| Compound | Functional | Remark | Result |
|---|---|---|---|
| AlGaSb (Al fraction 0.8125)/In0.1875Al0.8125As0.125Sb0.875 heterostructure, (110) orientation, at the in-plane lattice constant of In0.555Ga0.445As | ML-HSE06 with spin–orbit coupling | this method failed a lab check | valence-band offset (Al0.8125Ga0.1875Sb minus In0.1875Al0.8125As0.125Sb0.875) 0.04 eV |
| In0.125Ga0.875As/In0.3125Al0.5Ga0.1875As on InP(001) | ML-HSE06 with spin–orbit coupling | this method failed a lab check | valence-band offset (In0.125Ga0.875As minus In0.3125Al0.5Ga0.1875As) 0.34 eV |
| ZnCdTe (Zn fraction 0.1875)/cadmium telluride heterostructure, (001) orientation, at the in-plane lattice constant of MgTe | ML-HSE06 with spin–orbit coupling | this method failed a lab check | valence-band offset (Zn0.1875Cd0.8125Te minus CdTe) -0.02 eV |
| HgMgTe (Hg fraction 0.6875)/InPSb (Sb fraction 0.5) heterostructure, (001) orientation, at the in-plane lattice constant of CdTe | ML-HSE06 with spin–orbit coupling | this method failed a lab check | valence-band offset (Hg0.6875Mg0.3125Te minus InP0.5Sb0.5) -0.24 eV |
| Al0.5625Ga0.4375P0.6875Sb0.3125/germanium heterostructure, (001) orientation, at the in-plane lattice constant of Al0.375Ga0.625As | ML-HSE06 with spin–orbit coupling | this method failed a lab check | valence-band offset (Al0.5625Ga0.4375P0.6875Sb0.3125 minus Ge) -0.67 eV |
| tin/GeSn (Sn fraction 0.03125) heterostructure, (110) orientation, at the in-plane lattice constant of Si | ML-HSE06 with spin–orbit coupling | this method failed a lab check | valence-band offset (Sn minus Ge0.96875Sn0.03125) 0.08 eV |
| AlAs/InP on InAs(001) | ML-HSE06 with spin–orbit coupling | this method failed a lab check | valence-band offset (AlAs minus InP) 0.08 eV |
| ZnCdSe (Zn fraction 0.625)/ZnCdSe (Zn fraction 0.375) heterostructure, (001) orientation, at the in-plane lattice constant of Ge | ML-HSE06 with spin–orbit coupling | this method failed a lab check | valence-band offset (Zn0.625Cd0.375Se minus Zn0.375Cd0.625Se) -0.04 eV |
| gallium arsenide/InGaP (In fraction 0.9375) heterostructure, (001) orientation, at the in-plane lattice constant of InP | ML-HSE06 with spin–orbit coupling | this method failed a lab check | valence-band offset (GaAs minus In0.9375Ga0.0625P) 0.59 eV |
| InGaAs (In fraction 0.375)/GaAsSb (Sb fraction 0.625) heterostructure, (001) orientation, at the in-plane lattice constant of InP | ML-HSE06 with spin–orbit coupling | this method failed a lab check | valence-band offset (In0.375Ga0.625As minus GaAs0.375Sb0.625) -0.45 eV |
| In0.1875Ga0.8125As/Al0.5Ga0.5As0.125Sb0.875 on InP(001) | ML-HSE06 with spin–orbit coupling | this method failed a lab check | valence-band offset (In0.1875Ga0.8125As minus Al0.5Ga0.5As0.125Sb0.875) -0.43 eV |
| In0.9375Al0.0625As0.5625P0.4375/Al0.75Ga0.25As0.625Sb0.375 on InP(001) | ML-HSE06 with spin–orbit coupling | this method failed a lab check | valence-band offset (In0.9375Al0.0625As0.5625P0.4375 minus Al0.75Ga0.25As0.625Sb0.375) -0.18 eV |
| InGaP (In fraction 0.1875)/aluminum arsenide heterostructure, (001) orientation, at the in-plane lattice constant of GaAs | ML-HSE06 with spin–orbit coupling | this method failed a lab check | valence-band offset (In0.1875Ga0.8125P minus AlAs) 0.21 eV |
| germanium/SiSn (Sn fraction 0.0625) heterostructure, (001) orientation, at the in-plane lattice constant of Si0.96Ge0.04 | ML-HSE06 with spin–orbit coupling | this method failed a lab check | valence-band offset (Ge minus Si0.9375Sn0.0625) 0.80 eV |
| AlPSb (Sb fraction 0.8125)/InAlSb (In fraction 0.5) heterostructure, (001) orientation, at the in-plane lattice constant of InAs0.25P0.75 | ML-HSE06 with spin–orbit coupling | this method failed a lab check | valence-band offset (AlP0.1875Sb0.8125 minus In0.5Al0.5Sb) -0.57 eV |
| In0.6875Ga0.3125As/MgSe on Cd0.375Mg0.625Se(001) | ML-HSE06 with spin–orbit coupling | this method failed a lab check | valence-band offset (In0.6875Ga0.3125As minus MgSe) 1.77 eV |
| Al0.375Ga0.625As0.6875P0.3125/In0.375Ga0.625As0.0625P0.9375 heterostructure, (001) orientation, at the in-plane lattice constant of GaP | ML-HSE06 with spin–orbit coupling | this method failed a lab check | valence-band offset (Al0.375Ga0.625As0.6875P0.3125 minus In0.375Ga0.625As0.0625P0.9375) 0.07 eV |
| InAsP (P fraction 0.625)/Al0.625Ga0.375P0.3125Sb0.6875 heterostructure, (001) orientation, at the in-plane lattice constant of GaSb | ML-HSE06 with spin–orbit coupling | this method failed a lab check | valence-band offset (InAs0.375P0.625 minus Al0.625Ga0.375P0.3125Sb0.6875) -0.38 eV |
| Al0.5Ga0.5As0.0625Sb0.9375/Al0.125Ga0.875Sb on InP(001) | ML-HSE06 with spin–orbit coupling | this method failed a lab check | valence-band offset (Al0.5Ga0.5As0.0625Sb0.9375 minus Al0.125Ga0.875Sb) -0.21 eV |
| InGaAs (In fraction 0.1875)/AlGaAs (Al fraction 0.5625) heterostructure, (110) orientation, at the in-plane lattice constant of Ge | ML-HSE06 with spin–orbit coupling | this method failed a lab check | valence-band offset (In0.1875Ga0.8125As minus Al0.5625Ga0.4375As) 0.43 eV |
| In0.1875Ga0.8125As0.625P0.125Sb0.25/InAlAs (In fraction 0.1875) heterostructure, (001) orientation, at the in-plane lattice constant of InP | ML-HSE06 with spin–orbit coupling | this method failed a lab check | valence-band offset (In0.1875Ga0.8125As0.625P0.125Sb0.25 minus In0.1875Al0.8125As) 0.59 eV |
| ZnCdSe (Zn fraction 0.5)/In0.125Ga0.875As0.5625Sb0.4375 heterostructure, (001) orientation, at the in-plane lattice constant of In0.375Al0.625As | ML-HSE06 with spin–orbit coupling | this method failed a lab check | valence-band offset (Zn0.5Cd0.5Se minus In0.125Ga0.875As0.5625Sb0.4375) -1.29 eV |
| gallium antimonide/AlGaAs (Al fraction 0.125) heterostructure, (001) orientation, at the in-plane lattice constant of Al0.6875Ga0.3125As | ML-HSE06 with spin–orbit coupling | this method failed a lab check | valence-band offset (GaSb minus Al0.125Ga0.875As) 1.22 eV |
| InGaP (In fraction 0.9375)/Al0.125Ga0.875As0.9375Sb0.0625 heterostructure, (001) orientation, at the in-plane lattice constant of GaAs | ML-HSE06 with spin–orbit coupling | this method failed a lab check | valence-band offset (In0.9375Ga0.0625P minus Al0.125Ga0.875As0.9375Sb0.0625) -0.35 eV |
| InP/GaAs0.625Sb0.375 on GaSb(001) | ML-HSE06 with spin–orbit coupling | this method failed a lab check | valence-band offset (InP minus GaAs0.625Sb0.375) -0.69 eV |
| CdSSe (Se fraction 0.1875)/InGaAs (In fraction 0.0625) heterostructure, (001) orientation, at the in-plane lattice constant of Si | ML-HSE06 with spin–orbit coupling | this method failed a lab check | valence-band offset (CdS0.8125Se0.1875 minus In0.0625Ga0.9375As) -1.20 eV |
| indium phosphide/In0.6875Al0.125Ga0.1875As heterostructure, (001) orientation, at the in-plane lattice constant of GaAs | ML-HSE06 with spin–orbit coupling | this method failed a lab check | valence-band offset (InP minus In0.6875Al0.125Ga0.1875As) -0.47 eV |
| aluminum phosphide/In0.125Al0.875As0.9375Sb0.0625 heterostructure, (001) orientation, at the in-plane lattice constant of InP | ML-HSE06 with spin–orbit coupling | this method failed a lab check | valence-band offset (AlP minus In0.125Al0.875As0.9375Sb0.0625) -0.34 eV |
| SiGe (Ge fraction 0.5)/In0.5Al0.3125Ga0.1875P heterostructure, (001) orientation, at the in-plane lattice constant of Si0.375Ge0.625 | ML-HSE06 with spin–orbit coupling | this method failed a lab check | valence-band offset (Si0.5Ge0.5 minus In0.5Al0.3125Ga0.1875P) 0.69 eV |
| InGaP (In fraction 0.625)/In0.25Ga0.75As0.375P0.625 heterostructure, (110) orientation, at the in-plane lattice constant of Ge | ML-HSE06 with spin–orbit coupling | this method failed a lab check | valence-band offset (In0.625Ga0.375P minus In0.25Ga0.75As0.375P0.625) -0.14 eV |
| Al0.125Ga0.875P/In0.125Al0.1875Ga0.6875Sb on GaSb(001) | ML-HSE06 with spin–orbit coupling | this method failed a lab check | valence-band offset (Al0.125Ga0.875P minus In0.125Al0.1875Ga0.6875Sb) -0.46 eV |